# Estimates from a network trained on simulations (not simulated directly)

[ML-r2SCAN+rVV10] a-SiO₂-Al₂O₃-TiO₂ (molar ratio 81.9:6.4:11.7) (remark: a learned potential made the glass): formation energy per atom = -3.0 eV atom⁻¹
[ML-r2SCAN+rVV10 with HSE06 band edges] monolayer SnSe on Au(100) (remark: this method failed a lab check): Schottky barrier height for electrons = 0.9 eV
[ML-r2SCAN meta-GGA] AsN4Pa3 [R-3m, No. 166]: average linear thermal expansivity at T = 300 K = 8 ppm/°C
[ML-r2SCAN+rVV10] Al(001) deposited on LaPO4(001) (remark: this method failed a lab check): work of separation W_sep = 0.6 J/m2